Surrogate-model predictions

Within ML-HSE06, the Ba_Zn-Mg_Zn pair in wurtzite ZnO (space group P63mc) is found to have a defect-pair binding energy for Ba_Zn(0) + Mg_Zn(0) → Ba_Zn–Mg_Zn(0) of 0.02 eV. A nearest-neighbor pair of a Mn atom at an interstitial site and a Fe_i interstitial in HfO2 (space group Pca21) was studied in estimated HSE06, where its binding energy (positive if they attract) (Fe_i(+3) + Mn_i(+4) → Fe_i–Mn_i(+7)) equals -1.73 eV.